Estimates from a network trained on simulations for real and hypothetical materials (not first-principles results).

When the (0001) surface of Na3LiSi3B9 (space group R-3m) is calculated with ML-DFT (r2SCAN), the ionisation energy is 2.90 eV.

When the (010) Ba$_2$PbCO$_6$ surface (space group Pmc2$_1$) is calculated with ML-DFT (r2SCAN), the ionisation energy is 5.60 eV.